Machine-learning estimates, not calculations

At the estimated r2SCAN+rVV10 level, P2_1/c MoO2(10-1) on a P-3m1 Sc2C(10-10) substrate shows a work of interfacial separation of 2.51 J/m^2.
According to estimated r2SCAN+rVV10, Fm-3m K2O(110) on a P-4m2 AlInP2(112) [zincblende (110)] substrate has a work of interfacial separation of 1.31 J/m^2.